These calculated values have been blurred a little, so none is exact

Q: What does approximate HSE06 give for a Zn–vacancy defect pair (Zn<sub>Al</sub>–V<sub>Al</sub>) in α-Al<sub>2</sub>O<sub>3</sub> (R-3c, no. 167) (remark: Zn_Al–v_Al(-4) may not be converged; Zn_Al–v_Al can rearrange into a lower defect)?
A: The (3-/4-) CTL above the VBM is 3.26 eV.

Task: estimate the approximate HSE06 result for a Ca–vacancy defect pair (Ca<sub>Ga</sub>–V<sub>O</sub>) in beta-Ga<sub>2</sub>O<sub>3</sub>.
Answer: (1+/1-) CTL above the VBM 2.91 eV

Task: estimate the approximate HSE06 result for a F–Zr defect pair (F<sub>O</sub>–Zr<sub>La</sub>) in hexagonal La<sub>2</sub>O<sub>3</sub> (P-3m1, no. 164).
Answer: (0/1-) CTL above the VBM 5.02 eV

Task: estimate the approximate HSE06 result for a vacancy–H defect pair (V<sub>N</sub>–H<sub>i</sub>) in c-BN (remark: v_N–H_i can rearrange into a lower defect).
Answer: (1+/0) CTL above the VBM 3.76 eV

Q: What does approximate HSE06 give for a N–Sc defect pair (N<sub>O</sub>–Sc<sub>Hf</sub>) in polar orthorhombic HfO<sub>2</sub> (Pca2<sub>1</sub>, no. 29)?
A: The (1+/0) CTL above the VBM is 2.21 eV.

Q: What does approximate HSE06 give for a Mg–vacancy defect pair (Mg<sub>C</sub>–V<sub>C</sub>) in diamond (C)?
A: The (1-/2-) CTL above the VBM is 3.16 eV.

Task: estimate the approximate HSE06 result for Au on Si's site next to Sn on Si's site in diamond cubic Si (Fd-3m).
Answer: (0/1-) CTL above the VBM 1.13 eV

Task: estimate the approximate HSE06 result for a Li–Li defect pair (Li<sub>Al</sub>–Li<sub>Al</sub>) in wurtzite AlN (P6<sub>3</sub>mc, no. 186) (remark: the host may rearrange around Li_Al–Li_Al(0); Li_Al–Li_Al can rearrange into a lower defect).
Answer: (0/1-) CTL above the VBM 1.94 eV

Task: estimate the approximate HSE06 result for a vacancy–vacancy defect pair (V<sub>F</sub>–V<sub>F</sub>) in fluorite CaF<sub>2</sub> (remark: at or just beyond a band edge in HSE06).
Answer: (1-/2-) CTL above the VBM 9.79 eV

Q: What does approximate HSE06 give for a vacancy–H defect pair (V<sub>O</sub>–H<sub>i</sub>) in baddeleyite (ZrO<sub>2</sub>) (remark: the atom fills the vacancy)?
A: The (3+/1+) CTL above the VBM is 2.35 eV.

Q: What does approximate HSE06 give for Be on Si's site next to Mg on Si's site in 4H-SiC (P63mc)?
A: The (2-/3-) CTL above the VBM is 1.25 eV.

Q: What does approximate HSE06 give for a Mg–N defect pair (Mg<sub>Sc</sub>–N<sub>O</sub>) in bixbyite Sc<sub>2</sub>O<sub>3</sub>?
A: The (1+/0) CTL above the VBM is 2.21 eV.

Task: estimate the approximate HSE06 result for a Ge–vacancy defect pair (Ge<sub>Si</sub>–V<sub>Si</sub>) in α-quartz SiO<sub>2</sub> (P3<sub>2</sub>21, no. 154) (remark: Ge_Si–v_Si(-1) may not be converged; Ge_Si–v_Si(-2) can rearrange into a lower defect; Ge_Si–v_Si(-2) may not be converged; Ge_Si–v_Si can rearrange into a lower defect).
Answer: (1-/2-) CTL above the VBM 4.42 eV

Q: What does approximate HSE06 give for a Si–vacancy defect pair (Si<sub>Sb</sub>–V<sub>Ga</sub>) in zincblende GaSb (remark: Si_Sb–v_Ga can rearrange into a lower defect)?
A: The (1-/2-) CTL above the VBM is 0.19 eV.

Q: What does approximate HSE06 give for a La–Sc defect pair (La<sub>Zr</sub>–Sc<sub>Hf</sub>) in Hf1 O4 Zr1 (Pc, no. 7) (modeled as an ordered alloy) (remark: the host may rearrange around La_Zr–Sc_Hf(+2); the host may rearrange around La_Zr–Sc_Hf(+1))?
A: The (2+/1+) CTL above the VBM is 0.24 eV.

Task: estimate the approximate HSE06 result for a vacancy–vacancy defect pair (V<sub>O</sub>–V<sub>O</sub>) in alpha-SnO (P4/nmm, no. 129).
Answer: (2+/0) CTL above the VBM 0.04 eV